# Approximate values from a learned model

Formula	Functional	Remark	Result
Pnma NaMgF3(001) on R-3c LaAlO3(11-20)	ML-r2SCAN+rVV10 with HSE06 band edges	-	E_v(NaMgF₃) - E_v(LaAlO₃) -3.25 eV
cubic Rb₂O(100)/HfO₂(010) [Pbca] stack	ML-r2SCAN+rVV10 with HSE06 band edges	-	E_v(Rb₂O) - E_v(HfO₂) 4.66 eV
trigonal ThCu₂P₂(0001)/orthorhombic RuGa₂(010) stack	ML-r2SCAN+rVV10 with HSE06 band edges	-	E_v(ThCu₂P₂) - E_v(RuGa₂) -0.54 eV
Fd-3m C(100) on Fm-3m Be2C(111)	ML-r2SCAN+rVV10 with HSE06 band edges	-	E_v(C) - E_v(Be₂C) -0.73 eV
cubic AlP(111)A/cubic BaZrO₃(100) stack	ML-r2SCAN+rVV10 with HSE06 band edges	-	E_v(AlP) - E_v(BaZrO₃) 2.39 eV
trigonal MgAl₂C₂(0001)/monoclinic BiVO₄(111̄) stack	ML-r2SCAN+rVV10 with HSE06 band edges	-	E_v(MgAl₂C₂) - E_v(BiVO₄) 2.49 eV
hexagonal BaTiSi₃O₉(112̄0)/rhombohedral Al₂O₃(011̄2) stack, lattice match 2	ML-r2SCAN+rVV10 with HSE06 band edges	-	E_v(BaTiSi₃O₉) - E_v(Al₂O₃) -0.20 eV
orthorhombic SnS(100)/tetragonal PdS(101) stack	ML-r2SCAN+rVV10 with HSE06 band edges	-	E_v(SnS) - E_v(PdS) 0.48 eV
cubic Rb₂O(110)/cubic RbBr(110) stack, lattice match 3	ML-r2SCAN+rVV10 with HSE06 band edges	-	E_v(Rb₂O) - E_v(RbBr) 3.14 eV
cubic CsF(100)/cubic PbTe(110) stack	ML-r2SCAN+rVV10 with HSE06 band edges	-	E_v(CsF) - E_v(PbTe) -3.58 eV
Pnma CaSnO3(010) on I4/mmm K2CdO2(001)	ML-r2SCAN+rVV10 with HSE06 band edges	-	E_v(CaSnO₃) - E_v(K₂CdO₂) 0.71 eV
cubic LiF(100)/cubic Cs₂TeBr₆(100) stack	ML-r2SCAN+rVV10 with HSE06 band edges	-	E_v(LiF) - E_v(Cs₂TeBr₆) -3.83 eV
P3221 SiO2(10-10) on P-3m1 Hf2N2S(01-11)	ML-r2SCAN+rVV10 with HSE06 band edges	-	E_v(SiO₂) - E_v(Hf₂N₂S) -3.41 eV
orthorhombic GaO₂H(100)/cubic CaS(100) stack, lattice match 2	ML-r2SCAN+rVV10 with HSE06 band edges	-	E_v(GaO₂H) - E_v(CaS) -3.13 eV
cubic K₂S(111)/cubic CaSe(100) stack	ML-r2SCAN+rVV10 with HSE06 band edges	-	E_v(K₂S) - E_v(CaSe) -0.29 eV
orthorhombic CaSnO₃(100)/cubic Cu₃TaS₄(110) stack	ML-r2SCAN+rVV10 with HSE06 band edges	-	E_v(CaSnO₃) - E_v(Cu₃TaS₄) -2.41 eV
Pnma YCrO3(001) on Fd-3m Si(110)	ML-r2SCAN+rVV10 with HSE06 band edges	-	E_v(YCrO₃) - E_v(Si) -2.48 eV
monoclinic Gd₃BiO₃(201̄)/hexagonal Ba₄Ta₂O₉(101̄0) stack	ML-r2SCAN+rVV10 with HSE06 band edges	4f levels left out	E_v(Gd₃BiO₃) - E_v(Ba₄Ta₂O₉) 4.21 eV
hexagonal CdSe(0001)A/hexagonal BN(0001) stack	ML-r2SCAN+rVV10 with HSE06 band edges	-	E_v(CdSe) - E_v(BN) 1.16 eV
P213 RuSi(100) on Pm-3m CsAu(100)	ML-r2SCAN+rVV10 with HSE06 band edges	-	E_v(RuSi) - E_v(CsAu) 0.56 eV
Pmn21 Cu2MgSiS4(010) on I41/amd ScVO4(100)	ML-r2SCAN+rVV10 with HSE06 band edges	-	E_v(Cu₂MgSiS₄) - E_v(ScVO₄) 2.87 eV
cubic K₃OI(100)/cubic BeTe(110) stack	ML-r2SCAN+rVV10 with HSE06 band edges	-	E_v(K₃OI) - E_v(BeTe) 0.54 eV
P-3m1 SnSe2(0001) on P-3m1 BaMg2Bi2(0001)	ML-r2SCAN+rVV10 with HSE06 band edges	-	E_v(SnSe₂) - E_v(BaMg₂Bi₂) -1.43 eV
tetragonal Ba₃In₂O₆(001)/cubic Gd₂O₃(110) stack	ML-r2SCAN+rVV10 with HSE06 band edges	4f levels left out	E_v(Ba₃In₂O₆) - E_v(Gd₂O₃) 0.47 eV
monoclinic GdNbO₄(110)/trigonal Pr₂O₂S(0001) stack	ML-r2SCAN+rVV10 with HSE06 band edges	4f levels left out	E_v(GdNbO₄) - E_v(Pr₂O₂S) -1.25 eV
P63mc GaN(11-20) on Fm-3m Xe(111)	ML-r2SCAN+rVV10 with HSE06 band edges	-	E_v(GaN) - E_v(Xe) 1.86 eV
hexagonal LaSeF(0001)/cubic NbRuSb(110) stack	ML-r2SCAN+rVV10 with HSE06 band edges	-	E_v(LaSeF) - E_v(NbRuSb) -1.55 eV
orthorhombic CrSBr(001)/MnO₂(110) [I4/mmm] stack, lattice match 2	ML-r2SCAN+rVV10 with HSE06 band edges	-	E_v(CrSBr) - E_v(MnO₂) 0.82 eV
hexagonal In₂Se₃(101̄0)/tetragonal BaWO₄(001) stack	ML-r2SCAN+rVV10 with HSE06 band edges	-	E_v(In₂Se₃) - E_v(BaWO₄) 2.62 eV
cubic RbCl(100)/rhombohedral Ba₂BiSbO₆(011̄2) stack	ML-r2SCAN+rVV10 with HSE06 band edges	-	E_v(RbCl) - E_v(Ba₂BiSbO₆) -2.61 eV
F-43m CdSe(110) on P63/mmc MoSe2(0001)	ML-r2SCAN+rVV10 with HSE06 band edges	-	E_v(CdSe) - E_v(MoSe₂) -0.68 eV
Pnma SrCO3(101) on Fm-3m ThO2(110), fit 2	ML-r2SCAN+rVV10 with HSE06 band edges	-	E_v(SrCO₃) - E_v(ThO₂) -0.68 eV